ML estimates for known or invented materials (not first-principles results)

Within ML-r2SCAN+rVV10, Al(111) deposited on Li3PO4(110) (lithiophosphate type) (remark: this method failed a lab check) is found to have a work of separation of 0.38 J m⁻².
Within ML-r2SCAN with HSE06 band edges, CaAl2 in contact with 6H-SiC(0001) (remark: this method failed a lab check) is found to have an electron injection barrier of 0.94 eV.